Estimates, from a fitted model

Columns: ML-estimated dielectric constant; ML-estimated band gap [electronvolts]
Br9 Cl6 Cr2 Nd3 | 7.3 2.15
Cr1 Mo2 Na1 O8 | 8.6 2.37
Fe1 O6 Sb1 V1 | 23.9 1.57
Pr2Ti2SiO9 | 26.3 3.44
Ge1 O4 Sn2 | 13.0 2.59
H2 Ni1 O20 Pb6 Te4 | 28.4 2.98
C3 Mg3 Na8 O19 Te2 | 8.3 4.28
C1 Li1 Na1 S3 | 8.4 3.54